Surrogate-model predictions

Crystal & Symmetry & Case & Method & Remark & Result \\
\hline
α-Al$_{2}$O$_{3}$ & R$\bar{3}$c & substitutional Ba on the Al site complexed with substitutional Mg on the Al site (Ba$_{Al}$–Mg$_{Al}$) & ML-hybrid DFT (HSE06) & shallow levels aren't counted & donor level (+/0) above E$_{v}$ 0.88 eV \\
Si & - & Cl at an interstitial site complexed with Fe at an interstitial site (Cl$_{i}$–Fe$_{i}$) & ML-hybrid DFT (HSE06) & shallow levels aren't counted & double donor level (2+/+) above E$_{v}$ 0.14 eV \\
ceria (CeO2) & Fm-3m & Ba on Ce's site next to interstitial Li & ML-hybrid DFT (HSE06) & shallow levels aren't counted & transition level (+/-) above E$_{v}$ 0.9 eV \\
diamond (C) & - & substitutional As complexed with vanadium at an interstitial site & surrogate hybrid DFT (HSE06) & shallow levels aren't counted & triple donor level (3+/2+) above E$_{v}$ 0.87 eV \\
HfO2 & Pca21 & P on Hf's site next to interstitial Fe & surrogate hybrid DFT (HSE06) & shallow levels aren't counted & transition level (4-/5-) above E$_{v}$ 5.72 eV \\
InGaZnO$_{4}$ & P2/m & substitutional Ag on the Zn site complexed with substitutional Lu on the In site (Ag$_{Zn}$–Lu$_{In}$), an ordered alloy & ML-predicted hybrid DFT (HSE06) & shallow levels aren't counted & donor level (+/0) above E$_{v}$ 0.32 eV \\
baddeleyite (ZrO$_{2}$) & - & substitutional Zn on the Zr site complexed with N at an interstitial site (Zn$_{Zr}$–N$_{i}$) & ML-hybrid DFT (HSE06) & shallow levels aren't counted & transition level (3-/4-) above E$_{v}$ 4.13 eV \\
AlN & - & substitutional Fe on the Al site complexed with substitutional Mn on the Al site (Fe$_{Al}$–Mn$_{Al}$) & ML-predicted hybrid DFT (HSE06) & shallow levels aren't counted & donor level (+/0) above E$_{v}$ 1.31 eV \\
bixbyite In$_{2}$O$_{3}$ & - & substitutional Sn on the In site complexed with substitutional Te on the O site (Sn$_{In}$–Te$_{O}$) & surrogate hybrid DFT (HSE06) & shallow levels aren't counted & transition level (7+/5+) above E$_{v}$ 0.38 eV \\
4H-SiC & P6$_{3}$mc & Cr at an interstitial site complexed with Fe at an interstitial site (Cr$_{i}$–Fe$_{i}$) & ML-estimated hybrid DFT (HSE06) & shallow levels aren't counted & acceptor level (0/-) above E$_{v}$ 3.09 eV \\
beta-Ga$_{2}$O$_{3}$ & - & substitutional Re on the Ga site complexed with N at an interstitial site (Re$_{Ga}$–N$_{i}$) & ML-hybrid DFT (HSE06) & shallow levels aren't counted & donor level (+/0) above E$_{v}$ 3.02 eV \\
ordered Hf$_{0.5}$Zr$_{0.5}$O$_{2}$ & Pc & substitutional Ga on the Hf site complexed with Cu at an interstitial site (Ga$_{Hf}$–Cu$_{i}$), an ordered alloy & surrogate hybrid DFT (HSE06) & shallow levels aren't counted & transition level (0/2-) above E$_{v}$ 4.88 eV \\
zinc blende BN & - & substitutional Br on the N site complexed with substitutional C on the B site (Br$_{N}$–C$_{B}$) & estimated hybrid DFT (HSE06) & shallow levels aren't counted & transition level (3+/+) above E$_{v}$ 2.63 eV \\
α-quartz SiO2 & P3221 & Hf on Si's site next to Zn on Si's site & ML-hybrid DFT (HSE06) & shallow levels aren't counted & double acceptor level (-/2-) above E$_{v}$ 3.13 eV \\
ZnO & - & O monovacancy complexed with Cu at an interstitial site (V$_{O}$–Cu$_{i}$) & surrogate hybrid DFT (HSE06) & shallow levels aren't counted & transition level (3+/+) above E$_{v}$ 0.97 eV \\
wurtzite GaN & P63mc & Mo on Ga's site next to Ta on Ga's site & estimated hybrid DFT (HSE06) & shallow levels aren't counted & donor level (+/0) above E$_{v}$ 2.96 eV \\